Surrogate-model predictions

At the ML-estimated HSE06 level, an extra, interstitial hydrogen atom beside a cobalt interstitial in monoclinic HfO2 shows a binding energy associated with Co_i(+1) + H_i(-1) → Co_i–H_i(0) of 0.74 eV.